Estimated by a model fitted to DFT

* Pm-3m Sc3InN(110) on Pnma GdGaO3(100): surrogate r2SCAN+rVV10 (remark: this method failed a lab check: work of separation) work of separation 2 J/m²
* bcc W(110)/cubic SrTiO3(110): surrogate r2SCAN+rVV10 (remark: this method failed a lab check: work of separation) work of separation 2 J/m²
* TiAl(101) on Mo2N(101) (anti-anatase structure): surrogate r2SCAN+rVV10 (remark: this method has passed no lab check, and failed one on pairs that react) work of separation 4.2 J/m²
* Im-3m W(110) on Pm-3m FeCo(110): surrogate r2SCAN+rVV10 work of separation 5.4 J/m²
* P-62m Pt2Ge(11-21) on Pnnm FeP2(001): surrogate r2SCAN+rVV10 (remark: this method failed a lab check: work of separation) work of separation 2.9 J/m²
* tetragonal Sn(100)/rhombohedral AgInO2(01-12): surrogate r2SCAN+rVV10 (remark: this method failed a lab check: work of separation) work of separation 1 J/m²
* cubic Mo3Ge(100)/rhombohedral B(01-12): surrogate r2SCAN+rVV10 (remark: this method failed a lab check: work of separation) work of separation 4.8 J/m²
* tetragonal MoSi2(101)/monoclinic TiO(201): surrogate r2SCAN+rVV10 work of separation 2.9 J/m²